Estimates for ideal, clean interfaces

* NbC(100) (Fm-3m)/BaGeF6(10-10) (R-3m) interface: ML-predicted r2SCAN+rVV10 (remark: this method failed a lab check: work of separation) work of separation per unit area 0.68 J/m2
* MoSi2(001) (I4/mmm)/Mo2GaC(10-10) (P63/mmc) interface: ML-predicted r2SCAN+rVV10 work of separation per unit area 2.81 J/m2